Within ML-hybrid DFT (HSE06), the point defect Al_Be in kesterite Cu₂BeSnS₄ (remark: further charges may be stable) is found to have a transition level above valence band (+1/0) of 1.64 eV.

NaNdP₂S₇(110) (space group P2₁/c, No. 14) (from the bulk band edges) was studied in ML-hybrid DFT (HSE06) (remark: 4f levels left out), where its ionization potential equals 6.79 eV.

LaIn₀.₅Al₀.₅O₃/PbGe₀.₅Ti₀.₅O₃, coherently strained to (001)-oriented PbTiO₃ was studied in an ML model of a dielectric-dependent hybrid + SOC (remark: this method failed a lab check), where its electron barrier from the first layer into the second equals -2.08 eV.

amorphous aluminum silicon barium oxynitride (Al₀.₅₄Si₀.₂₅Ba₀.₂₁O₁.₀₅N₀.₃₁₄) was studied in ML-DFT (r2SCAN) (remark: a learned potential made the glass), where its static dielectric constant equals 9.7.